Estimates, from a fitted model

Li2I4Pd has an ML-estimated optical dielectric constant of 4.04.